Machine-learning estimates for real and hypothetical materials.

Formula & Symmetry & Case & Method & Surface energy per unit area [J m-2] \\
\hline
B$_{5}$CaLaO$_{10}$ (11$\bar{1}$) & P2$_{1}$/c & - & ML-r2SCAN+rVV10 & 0.95 \\
HfTiN & Cmmm & (010) surface & ML-DFT (r2SCAN) & 2.48 \\
N$_{2}$Pr$_{4}$Te$_{3}$ (101) & Pnma & - & ML-r2SCAN+rVV10 & 0.75 \\
BaCu2Ge & P63/mmc & (0001) surface & ML-DFT (r2SCAN) & 0.74 \\
Bi$_{2}$Cu$_{2}$O$_{5}$ (110) & Pna2$_{1}$ & - & ML-r2SCAN+rVV10 & 0.79 \\
LaN$_{5}$Sr$_{3}$W (010) & Cmcm & - & ML-DFT (r2SCAN) & 0.66 \\
Pu2WO6 & C2/m & (110) surface & ML-r2SCAN+U+rVV10 & 1.26 \\
Al$_{2}$SiY (100) & Cmcm & - & ML-DFT (r2SCAN) & 1.14 \\
Pd7RhS8 & P-4 & (101) surface & ML-DFT (r2SCAN) & 0.92 \\
HfTi2Au6 & Cmcm & (133) surface & ML-DFT (r2SCAN) & 1.46 \\
Co$_{2}$Ho$_{3}$Zn$_{4}$ (100) & C2/m & - & ML-r2SCAN+rVV10 & 1.46 \\
BiBrCaO$_{2}$ (100) & Cmcm & - & ML-r2SCAN+rVV10 & 0.67 \\
Cr$_{7}$IrO$_{24}$Sm$_{8}$ (20$\bar{3}$) & P$\bar{1}$ & - & ML-r2SCAN+U & 1.64 \\
ordered Hf$_{0.875}$Zr$_{0.125}$O$_{2}$ (100) & I$\bar{4}$m2 & - & ML-DFT (r2SCAN) & 1.50 \\
Cu$_{2}$Ho$_{2}$In (210) & P4/mbm & - & ML-DFT (r2SCAN) & 1.31 \\
CaInO$_{2}$ (0001) & R$\bar{3}$m & - & ML-DFT (r2SCAN) & 0.47 \\